Calculated results with some random noise added

approximate HSE06 gives P at a N site next to S substituting for N in wurtzite GaN a binding energy of the pair in charge state +1 of -0.06 eV.
approximate HSE06 gives Ti substituting for Hf and substitutional Si on the Hf site side by side in monoclinic HfO2 a -1/-2 thermodynamic level (from VBM) of 5.37 eV.
approximate HSE06 predicts that a complex of lanthanum at a hafnium site and a P_Si substitution in HfSiO4 [I41/amd] has a Fermi-level-dependent binding energy at mid-gap of 0.7 eV.
approximate r2SCAN gives mobile interstitial As carrying total charge +1 in CdTe [F-43m] (zinc-blende) a long-range migration barrier (in all three dimensions) of 0.71 eV.
approximate HSE06 gives interstitial Ga atoms, q = +1 in wurtzite AlN an energy barrier for diffusion (excluding formation) (within the (0 0 1) plane) of 0.1 eV.
approximate HSE06 gives the V_C defect paired with Sc at a site normally held by Si at nearest-neighbour distance in 4H-SiC a complex binding energy for total charge 0 of 2.47 eV.
approximate HSE06 gives Sr on La's site next to Zr on La's site in hexagonal La2O3 (remark: the host may rearrange around Sr_La–Zr_La(+1)) a binding energy (positive if they attract) (Sr_La(0) + Zr_La(+1) → Sr_La–Zr_La(+1)) of 0.55 eV.
approximate HSE06 gives interstitially diffusing He in the 0 charge state in zinc-blende ZnTe a hopping barrier for long-range diffusion (in all three dimensions) of 0.71 eV.
approximate HSE06 predicts that Ru_int [0] in ZnSe [F-43m] (zinc-blende, unpaired electrons: 2) has a migration enthalpy (in all three dimensions) of 0.99 eV.
approximate HSE06 predicts that Br interstitial with charge -1 in zircon, ZrSiO4 (remark: In r2SCAN a form with the displaced host atom further from the guest, or the host further rearranged, lies up to 1.1 eV below the lowest compact form) has a migration enthalpy (along [0 0 1]) of 0.17 eV.
approximate HSE06 gives a single N atom replacing O adjacent to the Ga-on-Ge substitution in rutile GeO2 (remark: Ga_Ge–N_O(+3) has rearranged away from the named sites; the host may rearrange around N_O(+4)) a binding energy (positive if they attract) (Ga_Ge(-1) + N_O(+4) → Ga_Ge–N_O(+3)) of 2.73 eV.
approximate HSE06 predicts that a nearest-neighbor pair of substitutional N on the O sublattice and a N_O substitution in rhombohedral LaAlO3 has a ε(+2/+1) − E_V of 2.24 eV.